Sr4TeS3 [P4/mmm] / ML-r²SCAN+rVV10 (remark: without LO-TO splitting) / top zone-centre optical mode: 239 1/cm
Ca5YWO7F5 [#1] / ML-r²SCAN+rVV10 (remark: without LO-TO splitting) / top zone-centre optical mode: 790 1/cm
K2(BF4)F2 [#8] / ML-PBEsol+U (remark: without LO-TO splitting) / top zone-centre optical mode: 1002 1/cm
La2Pr3Y4H3F30 [#161] / ML-r2SCAN meta-GGA (remark: without LO-TO splitting) / top zone-centre optical mode: 2041 1/cm
AgHg2AlS4 [#121] / ML-r2SCAN meta-GGA (remark: without LO-TO splitting) / top zone-centre optical mode: 421 1/cm
HgPd2Te6 [#148] / ML-r2SCAN meta-GGA (remark: without LO-TO splitting) / top zone-centre optical mode: 178 1/cm
SbV3O10 [P4/n] / ML-r²SCAN+rVV10 (remark: without LO-TO splitting) / top zone-centre optical mode: 1006 1/cm
C9H14O5 [P21] / ML-r2SCAN meta-GGA (remark: without LO-TO splitting) / top zone-centre optical mode: 3161 1/cm
Mg2Zn4CdHgSe8 [#1] / ML-r2SCAN meta-GGA (remark: without LO-TO splitting) / top zone-centre optical mode: 294 1/cm
Al5O6(SbO3) [#36] / ML-r2SCAN meta-GGA (remark: without LO-TO splitting) / top zone-centre optical mode: 1024 1/cm
BaCa2Mg3Sn6S12 [#166] / ML-r²SCAN+rVV10 (remark: without LO-TO splitting) / top zone-centre optical mode: 324 1/cm
Sr2Tl4Ga8Ru [#221] / ML-r2SCAN meta-GGA (remark: without LO-TO splitting) / top zone-centre optical mode: 221 1/cm
CaBaSe2 [P-4m2] / ML-r²SCAN+rVV10 (remark: without LO-TO splitting) / top zone-centre optical mode: 207 1/cm
SrMn7O12 [#204] / ML-r²SCAN+U (remark: without LO-TO splitting) / top zone-centre optical mode: 575 1/cm
Pd2S3 [#139] / ML-r²SCAN+rVV10 (remark: without LO-TO splitting) / top zone-centre optical mode: 460 1/cm
Dy3Cu3Sb4 [I-43d] / ML-r2SCAN meta-GGA (remark: without LO-TO splitting) / top zone-centre optical mode: 204 1/cm
Hf2SiO6 [#29] / ML-r²SCANh (remark: without LO-TO splitting) / top zone-centre optical mode: 978 1/cm
RbTlS2 [#140] / ML-r²SCAN+rVV10 (remark: without LO-TO splitting) / top zone-centre optical mode: 314 1/cm
B32Te15Se15S2 [#164] / ML-r²SCAN+rVV10 (remark: without LO-TO splitting) / top zone-centre optical mode: 1098 1/cm
KPdPS4 [#136] / ML-r²SCAN+rVV10 (remark: without LO-TO splitting) / top zone-centre optical mode: 611 1/cm
MgAuICl [#9] / ML-HSEsol (remark: without LO-TO splitting) / top zone-centre optical mode: 344 1/cm
Ga4SeS3 [R3m] / ML-r2SCAN meta-GGA (remark: without LO-TO splitting) / top zone-centre optical mode: 364 1/cm
Cu2ZrO3 [#2] / ML-r²SCAN+rVV10 (remark: without LO-TO splitting) / top zone-centre optical mode: 733 1/cm
Ca2ScCrO5 [#46] / ML-r²SCAN+U (remark: without LO-TO splitting) / top zone-centre optical mode: 764 1/cm